tetragonal intermetallic ScTaCo2 [P4/mmm]
functional: ML-r²SCAN
elastic constant C11: 256 GPa

tetragonal lanthanum rhodium iridium silicide La2RhIr3Si4 [P-4m2]
functional: ML-r²SCAN
elastic constant C11: 267 GPa

tetragonal intermetallic TiAu2Al2 [P4/nmm]
functional: ML-r²SCAN
elastic constant C11: 178 GPa

hexagonal B3CMg4Mn3O15 [P6_3]
functional: ML-r2SCAN+U
elastic constant C11: 270 GPa

orthorhombic tantalum iron nitride Ta2FeN [Immm]
functional: ML-r2SCAN+rVV10
elastic constant C11: 427 GPa

trigonal IrO6PdTe [P-31c]
functional: ML-r²SCAN
elastic constant C11: 281 GPa

orthorhombic AsLiO5Se [P2_12_12_1]
functional: ML-r²SCAN
elastic constant C11: 70 GPa

CaSc2GaAs [P4/nmm]
functional: ML-r²SCAN
elastic constant C11: 112 GPa